Surrogate-model predictions

Crystal, Theory, Remark, W_sep [J/m^2]
ζ-Fe2N-type W₂C(111)/rutile-type IrO₂(100) interface, ML-estimated r2SCAN+rVV10, -, 4.38
tetragonal Zr₅Te₄(100)/monoclinic PbTi₃O₇(100) interface, ML-estimated r2SCAN+rVV10, this method failed a lab check: work of separation, 1.01
tetragonal ZrH₂(101)/hexagonal NbAu₂(112̄0) interface, ML-estimated r2SCAN+rVV10, -, 2.92
bct In(101)/orthorhombic NiSi(001) interface, ML-estimated r2SCAN+rVV10, -, 1.67
tetragonal Pd₄S(001)/monoclinic Ta₂Te₃(201̄) interface, ML-estimated r2SCAN+rVV10, -, 1.61
hexagonal YSi₂(101̄1)/rhombohedral RbLuS₂(0001) interface, ML-estimated r2SCAN+rVV10, this method failed a lab check: work of separation, 0.27
Pm-3m MgAu(110) on I4/mmm Rb2CaH4(001), ML-estimated r2SCAN+rVV10, this method failed a lab check: work of separation, 0.42
tetragonal WSi₂(001)/trigonal NiTe₂(0001) interface, ML-estimated r2SCAN+rVV10, -, 1.19
tetragonal HfH₂(101)/hexagonal Cr₂AlC(0001) interface, ML-estimated r2SCAN+rVV10, -, 3.6
monoclinic MoO₂(010)/rhombohedral ZnSnF₆(112̄0) interface, ML-estimated r2SCAN+rVV10, this method failed a lab check: work of separation, 1.13
PbFCl-type LaSF(001)/cubic ZnSe(100) interface, ML-estimated r2SCAN+rVV10, -, 0.85
P4/mmm CuAu(001) on I4/mmm Ca4Sb2O(001), ML-estimated r2SCAN+rVV10, this method failed a lab check: work of separation, 1.67